VP$_4$/α-Ga$_2$O$_3$(0001) Schottky contact | ML-r2SCAN with HSE06 band edges (remark: this method failed a lab check) | electron barrier 1.4 eV